These calculated values have been blurred a little, so none is exact.

Turning to migration of the Sn interstitial in HfSiO4 (I41/amd, no. 141, zircon-type, charge state 0) (remark: The lowest form's or the saddle's largest moves, in the smaller cell and then in HSE06, add up to over 0.8 Å, so HSE06's value is less sure), the approximate r2SCAN meta-GGA migration energy along [0 0 1] amounts to about 0.01 eV.
System: vacancy-mediated Al diffusion on the Nb sublattice in Nb; functional: approximate r2SCAN meta-GGA; vacancy–solute binding energy (positive values indicate attraction): about 0.28 eV.
Using approximate PBE0, we find that the transition level ε(-/2-) measured from the VBM for F on O's site next to F on O's site in ZrSiO4 (I41/amd) (remark: the host may rearrange around F_O–F_O(-1)) is 6.56 eV.
At the approximate r2SCAN+rVV10 with HSE06 band edges level, the n-type SBH for WC(10-10)/SmSF(001) (remark: this method failed a lab check: a barrier's change between two metals on one substrate; 4f levels left out) is -0.26 eV.
Within the approximate dielectric-dependent hybrid+SOC approximation, the VBO (Ba0.5Ca0.5Zr0.75Sn0.25O3 relative to LaScO3) for a Ba0.5Ca0.5Zr0.75Sn0.25O3/LaScO3 heterostructure on a (001) LaInO3 substrate takes the value about -0.55 eV.
Going by approximate r2SCAN+rVV10 with HSE06 band edges, the VBO (PdS2 relative to GeS) for the 2D heterostructure GeS/PdS2 (remark: this method failed a lab check: barrier for holes) should be about -0.8 eV.
Within approximate r2SCAN+rVV10 with HSE06 band edges, the CBO (GaSe relative to WTeS) for the 2D heterostructure GaSe/WTeS comes to about 1.06 eV.
